formula; space group; functional; remark; result
a-Ta24.41Hf4.12Al0.88O70.59; -; ML-r2SCAN+rVV10; a learned potential made the glass; Young's modulus 97 GPa
AcAu4Sn4Y3; P-43m; ML-r2SCAN meta-GGA; -; formation energy -0.91 eV/atom